- La2Ir4Tl3P (P-4m2): ML-DFT (r2SCAN) plasmonic quality −ε1/ε2 at 633 nm 0.06
- Np3S4 (Cmmm): ML-DFT (r2SCAN) plasmonic quality −ε1/ε2 at 633 nm 0.00
- CrTaB4 (Pmma): ML-DFT (r2SCAN) plasmonic quality −ε1/ε2 at 633 nm 0.09
- CdInGeSb3 (P6mm): ML-r2SCAN+rVV10 plasmonic quality −ε1/ε2 at 633 nm 0.00
- Hf6AuRu (Pm-3): ML-DFT (r2SCAN) plasmonic quality −ε1/ε2 at 633 nm 0.20
- AlInLiZr (F-43m): ML-DFT (r2SCAN) plasmonic quality −ε1/ε2 at 633 nm 0.02
- ReZn3 (Pmmn): ML-DFT (r2SCAN) plasmonic quality −ε1/ε2 at 633 nm 0.00
- RuSnAl2 (R-3m): ML-DFT (r2SCAN) plasmonic quality −ε1/ε2 at 633 nm 0.10
- CuNbTi (P4/nmm): ML-DFT (r2SCAN) plasmonic quality −ε1/ε2 at 633 nm 0.06
- Mn3Tc (Pm-3m): ML-DFT (r2SCAN) plasmonic quality −ε1/ε2 at 633 nm 0.03
- Ag4CaCoGa10Sm2 (P21/m): ML-DFT (r2SCAN) plasmonic quality −ε1/ε2 at 633 nm 0.12
- AlCr2Zr3 (P4/mmm): ML-DFT (r2SCAN) plasmonic quality −ε1/ε2 at 633 nm 0.01
- BiIn2LaZr6 (Amm2): ML-DFT (r2SCAN) plasmonic quality −ε1/ε2 at 633 nm 0.06
- Sr10Y4Zn10Re3Os13 (P3m1): ML-DFT (r2SCAN) plasmonic quality −ε1/ε2 at 633 nm 0.05
- CaIn2CuRuRh6 (P4/m): ML-DFT (r2SCAN) plasmonic quality −ε1/ε2 at 633 nm 0.33
- Ba2CaMgZnGa4Si (I-4m2): ML-DFT (r2SCAN) plasmonic quality −ε1/ε2 at 633 nm 0.04
- Fe3Ni3Ti2 (Pmmm): ML-DFT (r2SCAN) plasmonic quality −ε1/ε2 at 633 nm 0.01
- Ga21O3Rh8Y16 (P-1): ML-DFT (r2SCAN) plasmonic quality −ε1/ε2 at 633 nm 0.02
- Ag2InLa2 (Cmmm): ML-DFT (r2SCAN) plasmonic quality −ε1/ε2 at 633 nm 0.27
- TiMn3Sn2 (P-62m): ML-DFT (r2SCAN) plasmonic quality −ε1/ε2 at 633 nm 0.09
- AuCu6Pt (P4/mmm): ML-DFT (r2SCAN) plasmonic quality −ε1/ε2 at 633 nm 0.84
- Ta2ZnCu7Pd2 (F-43m): ML-DFT (r2SCAN) plasmonic quality −ε1/ε2 at 633 nm 0.08
- CMnNb3 (P4/nmm): ML-DFT (r2SCAN) plasmonic quality −ε1/ε2 at 633 nm 0.04
- La2MoRh3Cu4 (P-4m2): ML-DFT (r2SCAN) plasmonic quality −ε1/ε2 at 633 nm 0.07